# Estimates from a network trained on simulations (not calculations)

Formula; Functional; Shortest interatomic distance across the interface [Å]
LuPd(110)/BaMg2As2(0001) interface; ML-r2SCAN+rVV10; 2.66
ZnAl2S4(110)/Sr2In2O5(100) interface; ML-r2SCAN+rVV10; 1.67
K2HgO2(110)/HfS3(001) interface; ML-r2SCAN+rVV10; 3.29
Co2AlSi2(01-11)/TiAl3(001) interface; ML-r2SCAN+rVV10; 2.39
NaInS2(10-14)/SiSe2(010) interface; ML-r2SCAN+rVV10; 3.21
Pm-3m HoMg(110) on F-43m GaP(110); ML-r2SCAN+rVV10; 2.64
TaN(10-10) (P-6m2)/Sr2B(110) (I4/mcm) interface; ML-r2SCAN+rVV10; 2.48
WN(10-12)/MgTa2O6(101) interface; ML-r2SCAN+rVV10; 1.92